Surrogate-model predictions

We ran ML-HSE06 on a complex of molybdenum replacing an indium atom and titanium in place of one indium atom in bixbyite In2O3 in Ia-3 and found that its energy gain upon Mo_In(+1) + Ti_In(+1) → Mo_In–Ti_In(+2) is -0.29 eV.
When a complex of As on the N site and Cl substituting for N in α-GaN is calculated with surrogate HSE06, the binding energy (positive if they attract) (As_N(0) + Cl_N(0) → As_N–Cl_N(0)) is 0.15 eV.
We ran ML-estimated HSE06 on a complex of C on the N sublattice and In at a site normally held by Si at nearest-neighbour separation in β-Si3N4 and found that its binding energy evaluated at the conduction band's bottom is -1.06 eV.
When the Hf_Ga-I_O pair in beta-Ga2O3 in C2/m is calculated with ML-predicted HSE06, the binding energy in the neutral charge state is -0.72 eV.